formula & symmetry & case & method & remark & result \\
\hline
ordered Hg₀.₂₅Cd₀.₇₅Te & No. 121 & Sb substitutional on Te, growth conditions giving the lowest defect formation energy & ML-r2SCAN+rVV10 with HSE06 band edges & further charges may be stable & E_form at the VBM (q = +1) 1.31 eV \\
I4/mmm NbGa3(001) on R-3c InF3(10-14) & - & - & ML-r2SCAN+rVV10 with HSE06 band edges & this method failed a lab check & ΦBp 5.61 eV \\
PdPo₇O₁₆ & No. 5 & temp. 300 K & ML-DFT (r2SCAN) & - & phonon frequency below which 90% of the heat is carried 177 1/cm \\
In₃Ga₃Sn & No. 109 & - & ML-DFT (r2SCAN) & - & CIE 1976 lightness 94.9 \\